Machine-learning estimates for possibly hypothetical materials (not simulated directly)

Calculations on KNaHfCl6 (P-31c) with ML-r²SCAN+rVV10 yield a second-order elastic constant C12 of 15 GPa.
Calculations on orthorhombic Zn4YAl2 (Immm) with ML-DFT (r2SCAN) yield a second-order elastic constant C12 of 58 GPa.
With ML-DFT (r2SCAN), we obtain for tetragonal Hf4SiC2Sb (P4/mmm) a second-order elastic constant C12 of 109 GPa.
Calculations on tetragonal CuSnPt2Sr (P4/nmm) with ML-DFT (r2SCAN) yield a second-order elastic constant C12 of 71 GPa.
Calculations on tetragonal FeNdGe3 (I4mm) with ML-DFT (r2SCAN) yield a second-order elastic constant C12 of 54 GPa.
Calculations on hexagonal ScAuNiMg3Y3 (P-6) with ML-DFT (r2SCAN) yield a second-order elastic constant C12 of 43 GPa.
Calculations on tetragonal Mn4Sc3Hf14N21 (P-4m2) with ML-DFT (r2SCAN) yield a second-order elastic constant C12 of 132 GPa.
With ML-r²SCAN+rVV10, we obtain for CsInAl2Br8 (R-3) a second-order elastic constant C12 of 8 GPa.